## orthorhombic chromium tantalum selenide (CrTa$_{4}$Se$_{4}$) (Pbam)
ML-r2SCAN+rVV10 results
intraband plasma frequency: 1.3 eV